Machine-learning estimates, not calculations

Calculations on TiSi(210) (Pnma) on top of V3Sn(100) (Pm-3n) with ML-estimated r2SCAN+rVV10 yield a work of separation of 3.66 J/m². With ML-estimated r2SCAN+rVV10, we obtain for Mo2B(101) (I4/mcm) on top of GeTe(11-20) (R3m) (remark: this method failed a lab check: work of separation) a work of separation of 2.67 J/m². Calculations on Cmcm TiSi2(021) on R-3m KErS2(10-14) with ML-estimated r2SCAN+rVV10 (remark: this method failed a lab check: work of separation) yield a work of separation of 0.64 J/m². With ML-estimated r2SCAN+rVV10, we obtain for P21/c TaON(100) on I4/mmm Ba4Sb2O(001) a work of separation of 0.97 J/m². Calculations on FePt(001) (P4/mmm) on top of CdS(110) (F-43m) with ML-estimated r2SCAN+rVV10 (remark: this method failed a lab check: work of separation) yield a work of separation of 1.74 J/m². Calculations on B13C2(0001) (R-3m) on top of MoS2(0001) (P6_3/mmc) with ML-estimated r2SCAN+rVV10 (remark: this method failed a lab check: work of separation) yield a work of separation of 1.25 J/m². With ML-estimated r2SCAN+rVV10, we obtain for P-3m1 HfTe2(0001) on P213 RuSi(100) (remark: this method failed a lab check: work of separation) a work of separation of 0.95 J/m². With ML-estimated r2SCAN+rVV10, we obtain for Ta6S(10-1) (C2/c) on top of Mo3Te4(10-11) (R-3) a work of separation of 1.8 J/m². With ML-estimated r2SCAN+rVV10, we obtain for P42/nmc Nb4O5(201) on R-3m KDyS2(0001) (remark: this method failed a lab check: work of separation) a work of separation of 0.38 J/m². Calculations on Ta(100) (Im-3m) on top of Ge3N4(10-10) (P31c) with ML-estimated r2SCAN+rVV10 (remark: this method failed a lab check: work of separation) yield a work of separation of 4.38 J/m². With ML-estimated r2SCAN+rVV10, we obtain for ScAlN2(010) (Pmc2_1) [wurtzite (10-10)] on top of Rb2O(110) (Fm-3m) a work of separation of 1.73 J/m². With ML-estimated r2SCAN+rVV10, we obtain for YB6(110) (Pm-3m) on top of ZnGeAs2(101) (I-42d) (remark: this method failed a lab check: work of separation) a work of separation of 1.4 J/m². Calculations on Fe3Al(100) (Fm-3m) on top of HfTe2(0001) (P-3m1) with ML-estimated r2SCAN+rVV10 yield a work of separation of 1.23 J/m². With ML-estimated r2SCAN+rVV10, we obtain for P63/mmc Mg(10-11) on P63/mmc Tb(10-10) a work of separation of 1.76 J/m². With ML-estimated r2SCAN+rVV10, we obtain for P42/mnm CoGa3(111) on Fm-3m SrCl2(111) (remark: this method failed a lab check: work of separation) a work of separation of 0.39 J/m². With ML-estimated r2SCAN+rVV10, we obtain for Pnma TiB(210) on Fdd2 Au2O3(110) (remark: this method failed a lab check: work of separation) a work of separation of 5.86 J/m².